formula & space group & case & theory & remark & result \\
\hline
Ti3Pd7 & C2/m & - & ML-DFT-r2SCAN & - & plasma frequency 2.4 eV \\
C$_{18}$H$_{20}$CuN$_2$O$_4$ & P$\bar{1}$, no. 2 & Cu$_{C}$ defect & ML-DFT-HSE06 & further charges may be stable & (+/0) level relative to the valence band maximum 0.9 eV \\
Ti$_3$Ga contact to β-Ga$_2$O$_3$(001) & - & - & ML-r²SCAN with HSE06 band edges & this method failed a lab check & n-SBH -0.1 eV \\
Fd-3m PrPt2(100) on Pnma Sb2Se3(100) & - & - & ML-r²SCAN+rVV10 with HSE06 band edges & this method failed a lab check; 4f levels left out & n-SBH 0.5 eV \\